formula  space group  system  method  remark  result
Sn7GeO16  Immm  N on O's site, in the growth that favours it most  ML-r2SCAN with HSE06 band edges  further charges may be stable  formation energy with Fermi level in mid gap 2.75 eV
β-Al1.25In0.25Ga0.5O3/β-Al0.75Ga1.25O3 on β-Al0.75In0.25GaO3(010)  -  -  an ML model of a dielectric-dependent hybrid + spin-orbit coupling  this method failed a lab check  hole barrier from the first layer into the second -0.18 eV
Rb₂₄La₇VSb₁₆O₄₈  P3̄m1, trigonal  -  ML-r²SCAN  -  hole mass 30.0 m_e
CuCd₄O₅  P2₁/c, monoclinic  -  ML-r2SCAN+U  -  bulk modulus 144 GPa
Ca₂La₅Pd₃Pt₂Au₁₁  Pmmn, orthorhombic  -  ML-r²SCAN  -  estimated band gap 0.00 eV
Na₂PdO₂ (001) surface  Immm, orthorhombic  from the bulk band edges  ML-HSE  -  ionization potential 3.21 eV
CaPbF₄  P4/mmm, tetragonal  -  ML-r²SCAN  -  shear modulus 32.4 GPa
BaMg₂Hg₉  I4₁/amd, tetragonal  -  ML-r²SCAN  -  plasma frequency 3.73 eV
Rh₃Se₈ contact to AlAs (110)  -  -  ML-r2SCAN with HSE06 band edges  this method failed a lab check  electron barrier 0.96 eV
Ba2GdWO6  Fm-3m  (110) surface  ML-RPBE  -  adsorption energy of O by RPBE -1.60 eV
Zr₁₀CoBi₆ (101̄2) surface  P3̄1m, trigonal  -  ML-r2SCAN+rVV10  -  surface energy 1.30 J/m2
Y3RhC4  Immm  -  ML-r²SCAN  -  plasma frequency 2.88 eV
In₀.₅Al₀.₅As/Al₀.₂₅Ga₀.₇₅As interface (substrate: InP(110))  -  -  ML-HSE06 + spin-orbit coupling  this method failed a lab check  electron barrier from the first layer into the second -0.27 eV
BaNbO3  C2/m  (001) surface, from the bulk band edges  ML-HSE  -  ionization potential 2.65 eV
cubic CdS (110) with a hexagonal Ti₂AlC (0001) overlayer  -  -  ML-r2SCAN+rVV10 with HSE06 band edges  this method failed a lab check  electron barrier -0.08 eV
Ag (100)/1L ZrS₂ contact  -  -  ML-r2SCAN+rVV10 with HSE06 band edges  this method failed a lab check  electron barrier 0.31 eV
Sr2CaTi3O9  Fmm2  interstitial O, in the growth that favours it most  ML-r2SCAN with HSE06 band edges  further charges may be stable  formation energy with Fermi level in mid gap 2.39 eV
Cs₃AgMo₂O₈  P3̄m1, trigonal  -  ML-r2SCAN+rVV10  -  estimated band gap 3.88 eV
CdNiHfS₄  P3m1, trigonal  -  ML-r2SCAN+rVV10  -  formation energy -1.06 eV/atom
Ru₂NbAl (100) surface  Fm3̄m, cubic  -  ML-r2SCAN+rVV10  -  surface energy 3.53 J/m2
Ru₃O (112̄3) surface  R3̄c, rhombohedral  -  ML-RPBE  -  adsorption energy of C by RPBE 1.28 eV
VGa₂ (001) surface  C2/m, monoclinic  -  ML-r²SCAN  -  work function 4.46 eV
Co2As3N  Pm  -  ML-r²SCAN  -  formation energy -0.08 eV/atom
Ru₂GaGe (111) surface  Fm3̄m, cubic  -  ML-r²SCAN  -  surface energy 1.93 J/m2
Cs₃Au₃Ge₂  R3̄m, rhombohedral  -  ML-r²SCAN  -  estimated band gap 1.23 eV
TiFe₂HfSe₆  P1, triclinic  -  ML-HSE  -  formation energy -1.04 eV/atom
In₀.₅₆₂₅Al₀.₄₃₇₅As/Al₀.₅₆₂₅Ga₀.₄₃₇₅As interface (substrate: GaAs₀.₆₂₅Sb₀.₃₇₅(110))  -  -  ML-HSE06 + spin-orbit coupling  this method failed a lab check  electron barrier from the first layer into the second 0.21 eV
Ca5MgTe2Se3S  P-3m1  Ca on Te's site  ML-r2SCAN+rVV10 with HSE06 band edges  further charges may be stable  transition level above valence band (0/-1) 2.15 eV
PbNi37O38  R-3  -  ML-r2SCAN+U  without LO-TO splitting  highest zone-center phonon 582 cm-1
Cr₂₃Ga₅SiC₆  Cmmm, orthorhombic  -  ML-r²SCAN  -  bulk modulus 138 GPa
In0.625Al0.375As0.9375P0.0625/ZnS0.1875Te0.8125 on GaAs(001)  -  -  ML-HSE06 + spin-orbit coupling  this method failed a lab check  hole barrier from the first layer into the second -0.12 eV
hafnium (Hf)  P6₃/mmc, hexagonal  isolated Si impurity  ML-r²SCAN  -  heat of solution from its element -0.59 eV